Approximate values from a learned model for possibly hypothetical materials

According to ML-r2SCAN+rVV10, Li3PS4(110) (I-43m, cubic) has an ionization energy of 5.7 eV.